Machine-learning estimates, not calculations

Q: What does ML-predicted DFT-HSE06 give for Li on the Si site adjacent to Mg on the Si site (Li$_{\mathrm{Si}}$–Mg$_{\mathrm{Si}}$) in low quartz (SiO$_2$)?
A: The binding energy (positive if they attract) (Li_Si(0) + Mg_Si(0) → Li_Si–Mg_Si(0)) is 3.93 eV.

Q: What does surrogate DFT-HSE06 give for N on the O site adjacent to Re on the Zr site (N$_{\mathrm{O}}$–Re$_{\mathrm{Zr}}$) in monoclinic ZrO$_2$?
A: The binding energy (positive if they attract) (between neutral defects) is 2.85 eV.